Compound, Space group, System, Functional, Remark, Result
Zn0.1875Cd0.8125Se/In0.5625Ga0.4375As0.6875Sb0.3125 on InAs(001), -, -, ML-HSE06 with spin–orbit coupling, this method failed a lab check, CBM of the second layer relative to the first layer -0.13 eV
Nb(110) on SrO-ended SrTiO3(001) (cubic perovskite structure), -, -, ML-r2SCAN+rVV10 with HSE06 band edges, -, Ec − EF at the interface -0.01 eV
CuIn₄Nb₅O₂₀, P2/c, -, ML-hybrid DFT (HSE06), -, predicted energy gap 2.24 eV
PtTh₃Te₂, C2/m, -, ML-r2SCAN+rVV10, -, modulus of rigidity 32.2 GPa
melt-quenched amorphous Al₂₆Sb₉Se₆₅ (at.%), -, -, ML-r2SCAN+rVV10, a learned potential made the glass, mass density 4.22 g/cm^3
monolayer HfSe₂ contacted by Zr(0001), -, -, ML-r2SCAN+rVV10 with HSE06 band edges, this method failed a lab check, Ec − EF at the interface 0.23 eV
Cd₁₅PdO₈Te₈, C2, -, ML-DFT (r2SCAN), -, modulus of rigidity 14.2 GPa
SnCoO3, P2/c, -, ML-DFT (r2SCAN), without LO-TO splitting, top zone-centre optical mode 661 cm⁻¹
Mg2(OH)I, Pnma, "interstitial I, in the growth that favours it most", ML-r2SCAN with HSE06 band edges, further charges may be stable, formation energy with the Fermi level at midgap 4.91 eV
ZrIr3 on ZnTe(001), -, -, ML-DFT (r2SCAN), -, interface energy per unit area 0.87 J m-2
melt-quenched amorphous Si₃₄Te₆₂Se₄ (at.%), -, -, ML-r2SCAN+rVV10, a learned potential made the glass, per-atom formation energy 0.00 eV atom⁻¹
manganese disulfide, I4₁/amd, Sb atom occupying a Mn lattice site, ML-hybrid DFT (HSE06), further charges may be stable, (1+/0) level relative to the valence band maximum 0.52 eV